In place of calculations or measurements, all entries below give a machine-learned model's estimate of what the named method would yield. Some random noise has been added.

With the surrogate r2SCAN+rVV10 functional, the relaxed interfacial work of separation for the interface between Ni(111) and VN(110) (rock salt structure) containing a sheet density of 3.4e14 B atoms per cm² (remark: this method has passed no lab check, and failed one on pairs that react) works out to about 4.00 J/m2.
If surrogate HSE06 is used for the first-neighbour pair formed by the Nb_i defect and Ta at an interstitial site in In0.5Ga0.5As, with In and Ga in alternate (001) planes (the real alloy is mostly random), the resulting binding energy (drop in energy from two distant neutral defects to one neutral pair) is 1.3 eV.
Evaluating the total neutral-cluster binding energy for the MgSn3V complex in silicon with surrogate HSE06 gives 4.3 eV.
If you need the separation energy per unit area (after relaxation, impurity kept on the side that minimizes the energy) for the Na(110)/B-ended MoB2(0001) (rhombohedral MoB2 structure) interface after the addition of an amount of Mn equivalent to 0.17 ML (remark: not checked against measurements), surrogate r2SCAN gives 1.7 J/m2.
The segregation energy (final minus initial energy as the dopant leaves the semiconductor interior for the best interface site) for an interface between HfGe (FeB type) and SiGe(001) containing the Se-on-Si substitution (remark: an idealized interface), according to surrogate r2SCAN, is -2.5 eV.
System: the P-on-Si substitution paired with an interstitial W atom at nearest-neighbour distance in SiGe, ordered as zinc blende (the real alloy is random); functional: surrogate HSE06; pair binding energy (neutral charge states, negative if unbound): 0.07 eV.
The predicted defect binding energy (pair and separate parts all uncharged, positive means bound) for Sr substituting for Be next to As substituting for Be in BeO (P63mc), using surrogate HSE06, is 1.0 eV.
Surrogate r2SCAN+rVV10 predicts the relaxed separation work for Bi(0001) deposited over 9.9e14 S atoms per square centimetre on tungsten carbide-type TaN(10-10) (remark: this method has passed no lab check, and failed one on pairs that react) to be 0.63 J/m2.
